Surrogate-model predictions

compound; method; remark; work of separation [J/m²]
Fm-3m CaF2(110) with an I4/mmm Hf3Te2(001) overlayer; ML-r2SCAN+rVV10; this method failed a lab check: work of separation; 0.29
Pm-3m SrTl(110) on Fm-3m Au(110); ML-r2SCAN+rVV10; -; 2.46
P4/nmm LaOF(101) with an I-42d CuInSe2(101) overlayer; ML-r2SCAN+rVV10; -; 0.46